{"compound": "Ga2Ag2TeS3", "space_group": "C2", "method": "ML-r²SCAN+rVV10", "remark": "without LO-TO splitting", "highest phonon wavenumber at q = 0 (without LO–TO splitting) [cm^-1]": 346}
{"compound": "In3GaP4", "space_group": "P-43m", "system": "Sn on In's site, in the growth that favours it most", "method": "ML-r²SCAN with HSE06 band edges", "remark": "further charges may be stable", "energy of defect formation with the Fermi level at the gap centre [eV]": -0.1}